| Compound | Space group | Case | Method | Remark | Result |
|---|---|---|---|---|---|
| Au3 Ba1 Si1 | R3m | (11$\bar{2}$3) face | ML-RPBE | - | adsorption energy of S by RPBE -1.22 eV |
| K3ZnBr5 | I4/mcm | (100) surface | ML-r²SCAN+rVV10 | - | ionization energy 6.03 eV |
| amorphous SiO$_{2}$/HfO$_{2}$ with a mixed-oxide dipole layer (75% Ac, 25% Ta) | - | - | ML-r2SCAN | a learned potential made the glass; this method failed a lab check; the HfO2 is largely crystalline | threshold shift -0.496 V |
| amorphous Al47La40Si13 oxide | - | - | ML-r²SCAN+rVV10 | a learned potential made the glass | formation energy -3.44 eV/atom |
| As4 Cu6 Sr1 | P$\bar{6}$m2 | - | ML-r2SCAN | - | plasma frequency 3.97 eV |
| Cs2SnCl4 | C2/m | (11-1) surface | ML-r²SCAN+rVV10 | - | surface energy 0.18 J/m² |
| Be1 N2 Th1 | P2$_{1}$/c | Be interstitial | ML-HSE06 | further charges may be stable | transition level above valence band (0/-1) 2.79 eV |
| Ni1 O1 Te3 Zn3 | I4 | neutral missing O atom, O-rich | ML-r2SCAN | - | formation energy 3.44 eV |